Surrogate-model predictions

Compound & Functional & Remark & W$_{sep}$ [J/m2] \\
\hline
orthorhombic Ta$_3$S$_2$(010) on top of rhombohedral GeTe(11$\bar{2}$0) & surrogate r2SCAN+rVV10 & this method failed a lab check: work of separation & 0.45 \\
Pm-3m BaSnO3(110) on Pna21 BiInO3(010) & surrogate r2SCAN+rVV10 & - & 2.55 \\
cubic LaS(100) on top of β-Mn-type Mo$_3$Al$_2$C(100) & surrogate r2SCAN+rVV10 & - & 2.11 \\
orthorhombic PtGe$_2$(110) on top of hexagonal Sc$_2$O$_2$S(0001) & surrogate r2SCAN+rVV10 & this method failed a lab check: work of separation & 0.39 \\
cubic LaSn$_3$(100) on top of MgCu2-type ScNi$_2$(110) & surrogate r2SCAN+rVV10 & - & 2.94 \\
B1 TbTe(100) on top of tetragonal SnO$_2$(100) & surrogate r2SCAN+rVV10 & this method failed a lab check: work of separation & 1.98 \\
Pm-3m TiTc(100) on P63/mmc Hf2S(0001) & surrogate r2SCAN+rVV10 & - & 5.57 \\
C-terminated W$_2$C(110) with a Fe(110) overlayer & surrogate r2SCAN+rVV10 & this method has passed no lab check, and failed one on pairs that react & 3.73 \\
P-62m CaAgP(10-10) on P42/mmc PtS(100) & surrogate r2SCAN+rVV10 & - & 2.12 \\
N-terminated ε-TaN-type TaN(11$\bar{2}$1) with a V(110) overlayer & surrogate r2SCAN+rVV10 & this method has passed no lab check, and failed one on pairs that react & 4.8 \\
P63/mmc WSe2(0001) on Pnna SnWO4(010) & surrogate r2SCAN+rVV10 & - & 0.23 \\
t-ZrO$_2$(001) on top of trirutile-type MgTa$_2$O$_6$(101) & surrogate r2SCAN+rVV10 & - & 1.54 \\
tetragonal HfH$_2$(101) on top of B3 BeTe(100) & surrogate r2SCAN+rVV10 & this method failed a lab check: work of separation & 1.26 \\
bct In(110) on top of rhombohedral SrZrN$_2$(10$\bar{1}$4) & surrogate r2SCAN+rVV10 & this method failed a lab check: work of separation & 0.88 \\
tetragonal Si$_3$Ge(110) [diamond structure (100)] on top of hexagonal ZnO(11$\bar{2}$0) & surrogate r2SCAN+rVV10 & - & 1.94 \\
P-6m2 ZrTe(10-11) on P63/mmc Tb(0001) & surrogate r2SCAN+rVV10 & - & 2.36 \\
hexagonal Tm(0001) on top of tetragonal Pt$_2$Si(101) & surrogate r2SCAN+rVV10 & - & 4.15 \\
tetragonal Mo$_2$B(101) on top of tetragonal PdHg(110) & surrogate r2SCAN+rVV10 & - & 2.91 \\
cubic ScPt$_3$(100) on top of tetragonal MgAs$_4$(100) & surrogate r2SCAN+rVV10 & this method failed a lab check: work of separation & 2.15 \\
cubic MgPd(111) on top of B2 TbZn(111) & surrogate r2SCAN+rVV10 & - & 2.87 \\
Pbcn W2C(101) on P-3m1 ZrTe2(0001) & surrogate r2SCAN+rVV10 & - & 1.76 \\
tetragonal CuInS$_2$(110) on top of tetragonal Sr$_2$TiO$_4$(001) & surrogate r2SCAN+rVV10 & - & 0.82 \\
cubic PtSn$_2$(110) on top of tetragonal TaMoN(001) & surrogate r2SCAN+rVV10 & - & 1.27 \\
Fm-3m PbSe(100) on I4/mmm Ba3In2O6(001) & surrogate r2SCAN+rVV10 & - & 1.08 \\